Estimates for ideal, clean interfaces

Crystal & Theory & Work of separation [J/m²] \\
\hline
Pmmn Cu$_{3}$Al (100)/Pm$\bar{3}$m NdZn (100) & estimated r2SCAN+rVV10 & 2.5 \\
P6$_{3}$22 Ni$_{3}$N (0001)/Fd$\bar{3}$m SrPd$_{2}$ (111) & estimated r2SCAN+rVV10 & 2.5 \\
Fm$\bar{3}$m Cu (100)/I4/mmm TaNi$_{2}$ (112) & estimated r2SCAN+rVV10 & 3.5 \\
P2$_{1}$/c GeS$_{2}$ (001)/Pnnm CaCl$_{2}$ (100) & estimated r2SCAN+rVV10 & 0.1 \\